Estimates, from a fitted model

# ML-estimated band-gap energy [eV]; ML-estimated polycrystalline bulk modulus [GPa]
Hg3In2(SCl4)2, 3.54 18.4
Zr2HN3, 2.49 175
Be7Se3S4, 3.91 98
AgCd2AlS0.8Te3.2, 1.68 45.3
Zn0.4Ni0.6O, 3.64 185
Ag2HgS0.04I3.96 (I-4), 2.39 13.5
Rb2ZrCl4H2, 4.30 16.7
Y1.95Gd0.05Ru2O7, 0.71 198